Surrogate-model predictions

α-Al2O3, O vacancy paired with interstitial Mn; ML-predicted HSE06; binding energy of the pair in charge state +1 1.86 eV
monoclinic HfO2 (P21/c), Lu_Hf-P_O pair; ML-estimated HSE06; binding energy (positive if they attract) (Lu_Hf(-1) + P_O(-1) → Lu_Hf–P_O(-2)) -0.26 eV